Approximate values from a learned model for known or invented materials:

ML-PBEsol gives Nb₁₂Si₇Ni₁₄Ru₁₂ (R3̄m) a ρ(300 K) of 105 μΩ-cm. ML-r2SCAN gives Mg₅Rh₂ (R3̄m) a Drude plasma energy ħΩ_p of 4.89 eV.